# Learned estimates of DFT results for real and hypothetical materials

AgCdAs in F-43m, (110) surface; ML-r2SCAN+rVV10; work function: 4.61 eV
non-crystalline Hf0.57Y0.29Al0.14O1.78; ML-r²SCAN (remark: a learned potential made the glass); static dielectric constant: 17.9